formula  functional  interface energy [J/m²]
HfOs on InAlP2(001)  ML-r2SCAN  0.69
LaNi3 on AlN(000-1)  ML-r2SCAN  1.36
Ti2AlN on CdSe(0001)  ML-r2SCAN  -1.24
Ti3Rh5/CdZnTe2(001) Schottky contact  ML-r2SCAN  0.98
MoB on Si(111), with segregated Se  ML-r2SCAN  1.39
yttrium dodecaboride/aluminum arsenide (001) Schottky contact  ML-r2SCAN  1.72
Mn5Si3 on SiGe(110)  ML-r2SCAN  2.55
MgCu2/silicon(111) Schottky contact, with interfacial S  ML-r2SCAN  0.19
TiPt3/6H-SiC(000-1) Schottky contact  ML-r2SCAN  0.95
W on AlGaAs2(001)  ML-r2SCAN  2.07
Ru2B3/β-Ga2O3(001) Schottky contact  ML-r2SCAN  1.27
ZrMo2/boron arsenide (001) Schottky contact  ML-r2SCAN  0.46
AgZn/c-BN(110) Schottky contact  ML-r2SCAN  3.60
Pt3Si/4H-SiC(0001) Schottky contact  ML-r2SCAN  0.50
Gd3Si5/AlGaAs2(001) Schottky contact  ML-r2SCAN  -0.11
chromium monoboride/zinc oxide (000-1) Schottky contact  ML-r2SCAN  1.24